Approximate values from a learned model for materials that may not exist (not calculations).

We ran ML-r2SCAN meta-GGA on YPtAu (Pnma) and found that its interband contribution to ε2 at 0.5 eV is 57.
When Ca3Al2N4 (P21/c) is calculated with ML-r2SCAN shifted to the HSE06 gap, the refractive-index anisotropy at 589 nm is 0.045.
We ran ML-r2SCAN meta-GGA on Np2Ti (P6/mmm, hexagonal) and found that its interband contribution to ε2 at 0.75 eV is 83.
We ran ML-r2SCAN meta-GGA on Fe3LaS8 (P-43m, cubic) and found that its stiffness coefficient c44 is 35.6 GPa.